Rough figures, taken from calculations and perturbed at random

Calculations on Si replacing an Al atom paired with Te at an As site in zinc-blende AlAs with approximate HSE06 yield a thermodynamic +2/0 level above the valence band of 1.39 eV. Calculations on F occupying one O site in the first coordination shell of substitutional Ca on the Hf site in baddeleyite-type HfO2 with approximate HSE06 (remark: the host may rearrange around Ca_Hf–F_O(+1); the host may rearrange around Ca_Hf(0)) yield a binding energy when E_F lies at the host's own trapped hole's level of 0.08 eV. With approximate HSE06, we obtain for a single N atom replacing S in the first coordination shell of Ta on the W sublattice in bulk 2H-WS2 a fixed-charge binding energy (q = -2) of -0.62 eV. Calculations on the Zn_Al-V_N pair in 2H-AlN with approximate HSE06 yield a binding energy evaluated at the valence band's top of 1.14 eV.